Machine-learning estimates, not calculations

ML-estimated r²SCAN+rVV10 predicts that SrRuO3(010) on a ZrGe(110) substrate has a work of interfacial separation of 3.2 J m-2.

ML-estimated r²SCAN+rVV10 gives PdCoO2(01-15) on a Ti5Al2C3(0001) substrate a work of interfacial separation of 5.1 J m-2.

ML-estimated r²SCAN+rVV10 predicts that Lu(0001) on a Zr2N2S(0001) substrate (remark: this method failed a lab check: work of separation) has a work of interfacial separation of 3.6 J m-2.

ML-estimated r²SCAN+rVV10 predicts that Sr2TiO4(001) covered by CuAu(101) (remark: this method failed a lab check: a work of adhesion's change between two substrates) has a work of separation (WoS) of 0.9 J m-2.

ML-estimated r²SCAN+rVV10 predicts that Re(0001) on a Bi2Te2Se(0001) substrate (remark: this method failed a lab check: work of separation) has a work of interfacial separation of 1.5 J m-2.

ML-estimated r²SCAN+rVV10 gives Fm-3m Cu(100) on I4/mcm Co2B(110) a work of interfacial separation of 3.7 J m-2.

ML-estimated r²SCAN+rVV10 gives SrAg5(0001) on an Os(10-11) substrate a work of interfacial separation of 3.3 J m-2.

ML-estimated r²SCAN+rVV10 predicts that body-centered cubic W(100) on a TlInTe2(211) substrate (remark: this method failed a lab check: work of separation) has a work of interfacial separation of 2.5 J m-2.

ML-estimated r²SCAN+rVV10 gives BaMg2Bi2(0001) on a B(10-11) substrate a work of interfacial separation of 2 J m-2.

ML-estimated r²SCAN+rVV10 gives I4/mcm Mo5Si3(101) on P42/mnm NiF2(101) (remark: this method failed a lab check: work of separation) a work of interfacial separation of 1.4 J m-2.

ML-estimated r²SCAN+rVV10 gives Ti3Al(0001) on a NbTe2(20-1) substrate a work of interfacial separation of 1.8 J m-2.

ML-estimated r²SCAN+rVV10 gives NiMnSb(110) on a Cr3C2(100) substrate a work of interfacial separation of 3.4 J m-2.